Values estimated by a neural network for known or invented materials

When a (121)-oriented surface of ZnCr₂O₄ in Ima2, #46 is calculated with ML-DFT (r2SCAN), the r²SCAN ΔE_ads(F) is -1.40 eV. When the (01-12) surface of V3Ru2Ga2 in R-3m is calculated with an ML model of the study of adsorption in HSE06+D4 (starting from r2SCAN's structures), the adsorption energy E_ads of H₂O calculated using HSE06 with the D4 dispersion correction is -0.88 eV. When the (01-13) surface of Ti5Mn2V12FeCo10 in P-3m1 is calculated with an ML model of the study of adsorption in HSE06+D4 (starting from r2SCAN's structures), the HSE06+D4 adsorption energy of fluorine is -2.36 eV. We ran ML-BEEF-vdW, on RPBE's structures on a (121)-oriented surface of MnNi₄ in I4/m, #87 and found that its BEEF-vdW-computed energy of adsorption for OOH is 3.10 eV. We ran ML-DFT (r2SCAN) on the (001) surface of Li2MgHfO4 in I-4m2 and found that its NH₃ adsorption energy (r2SCAN) is -0.76 eV. We ran an ML model of the study of adsorption in HSE06+D4 (starting from r2SCAN's structures) on a (213̄1)-oriented surface of LaB₈MoRu in R3, #146 and found that its HSE06+D4 adsorption energy of sulfur is -2.51 eV. When a (110)-oriented surface of TiNb₂Mo₅ in I4/mmm, #139 is calculated with ML-DFT (r2SCAN), the r²SCAN ΔE_ads(H) is -0.98 eV. We ran ML-RPBE on a (111)-oriented surface of SrLa₂Bi₂ in P4/mbm, #127 and found that its DFT (RPBE) adsorption energy for H* is -0.76 eV.